Calculated results with some random noise added

compound & space group & case & functional & remark & result \\
\hline
4H-SiC & - & P-on-C substitution and one Ti atom in place of a host Si atom on neighbouring sites & approximate HSE06 & - & reaction energy gain for P_C(+1) + Ti_Si(0) → P_C–Ti_Si(+1) 0.67 eV \\
zircon-type HfSiO4 & - & vacancy of Hf next to interstitial H & approximate HSE06 & v_Hf(-4) may not be converged & charge-conserving binding energy for v_Hf(-4) + H_i(+1) → v_Hf–H_i(-3) 2.97 eV \\
β-Ga2O3 & C2/m & Sn in place of one Ga atom beside substitutional N on the O sublattice & approximate HSE06 & - & binding energy evaluated at the host's own trapped hole's level -2.24 eV \\
diamond (C) & - & vacancy on the C sublattice next to substitutional B on the C site & approximate HSE06 & B_C–v_C(-3) may not be converged & complex binding energy for total charge -3 -0.86 eV \\
silicon & - & Bi replacing a Si atom paired with Se replacing a Si atom & approximate HSE06 & - & neutral binding energy 1.2 eV \\
bulk 2H-WSe2 & - & 1NN complex of a single Cl atom replacing Se with one Cl atom in place of a host Se atom & approximate HSE06 & - & binding energy (positive if they attract) (between neutral defects) 0.06 eV \\
m-HfO2 & - & vacancy left by a missing Hf atom and Sn occupying one Hf site on neighbouring sites & approximate HSE06 & the host may rearrange around Sn_Hf–v_Hf(-2); Sn_Hf–v_Hf can rearrange into a lower defect; the host may rearrange around v_Hf(-2) & energy released by the reaction Sn_Hf(0) + v_Hf(-2) → Sn_Hf–v_Hf(-2) -0.1 eV \\
InGaZnO4 & P2/m & W on the In site next to a V_In vacancy, an ordered alloy & approximate HSE06 & W_In(+3) may not be converged & fixed-charge binding energy (q = +2) 2.04 eV \\
HfZrO4 & Pc & nearest-neighbor pair of a hydrogen interstitial and tungsten at a hafnium site, an ordered alloy & approximate HSE06 & - & binding energy of the pair in charge state +3 -0.81 eV \\
rutile SnO2 & - & complex of a single O vacancy and one F atom in place of a host O atom at nearest-neighbour separation & approximate HSE06 & - & Fermi-level-dependent binding energy at mid-gap -0.77 eV \\
bulk 2H-WS2 & - & vacancy on the S sublattice in the first coordination shell of the S monovacancy & approximate HSE06 & v_S–v_S(-2) has its parts in two layers & complex binding energy with E_F at the conduction band's bottom -0.32 eV \\
alpha-quartz GeO2 & - & V_Ge-V_O pair & approximate HSE06 & v_Ge–v_O can rearrange into a lower defect; v_Ge can rearrange into a lower defect & association energy for v_Ge(0) + v_O(+1) → v_Ge–v_O(+1) 3.76 eV \\
alpha-Al2O3 & - & substitutional F on the O site paired with Zn on the Al sublattice at nearest-neighbour distance & approximate HSE06 & - & binding energy (positive if they attract) (between neutral defects) 8.08 eV \\
bixbyite Y2O3 & - & Hf_Y-Hf_Y pair & approximate HSE06 & - & stabilization energy of the pair in Hf_Y(0) + Hf_Y(0) → Hf_Y–Hf_Y(0) 0.16 eV \\
bixbyite In2O3 & Ia-3 & one W atom in place of a host In atom paired with substitutional Zr on the In site at nearest-neighbour distance & approximate HSE06 & - & energy gain upon W_In(+3) + Zr_In(+1) + e⁻ → W_In–Zr_In(+3) -0.38 eV \\
zinc-blende SiGe & - & first-neighbour pair formed by C substituting for Si and H at an interstitial site, an ordered alloy & approximate HSE06 & C_Si–H_i(+1) can rearrange into a lower defect; C_Si–H_i can rearrange into a lower defect; C_Si(0) can rearrange into a lower defect & energy released by the reaction C_Si(0) + H_i(+1) → C_Si–H_i(+1) 0.43 eV \\
zinc-blende GaAs & F-43m & vacancy of As next to interstitial H & approximate HSE06 & v_As–H_i can rearrange into a lower defect; v_As can rearrange into a lower defect & E_B (neutral) 2.58 eV \\
wurtzite AlN & - & B on Al's site next to Be on Al's site & approximate HSE06 & - & binding energy with pair and constituents neutral 0.13 eV \\
wurtzite GaN & P63mc & nearest-neighbor pair of a vacant Ga site and Be replacing a Ga atom & approximate HSE06 & Be_Ga–v_Ga(-4) may not be converged; Be_Ga–v_Ga can rearrange into a lower defect & binding energy (positive if they attract) (Be_Ga(-1) + v_Ga(-3) → Be_Ga–v_Ga(-4)) -1.39 eV \\
wurtzite ZnO & P63mc & N_O-V_Zn pair & approximate HSE06 & N_O–v_Zn can rearrange into a lower defect & fixed-charge binding energy for N_O(+1) + v_Zn(0) → N_O–v_Zn(+1) 3.66 eV \\
c-BN & - & O on the N sublattice next to one C atom in place of a host B atom & approximate HSE06 & - & neutral-state association energy 2.64 eV \\
tetragonal SrTiO3 & I4/mcm & O vacancy beside La in place of one Sr atom & approximate HSE06 & sensitive to the host's soft mode; the perfect host can distort, which the reference lacks & binding energy in the neutral charge state 0.41 eV \\
β-Si3N4 & - & Si monovacancy and the C_Si substitutional defect on neighbouring sites & approximate HSE06 & C_Si–v_Si can rearrange into a lower defect; v_Si can rearrange into a lower defect & neutral complex dissociation energy 1.91 eV \\
alpha-quartz SiO2 & P3221 & one O atom in an interstitial position with Ge on the Si sublattice as its nearest neighbour & approximate HSE06 & - & binding energy of the pair in charge state -1 0.25 eV \\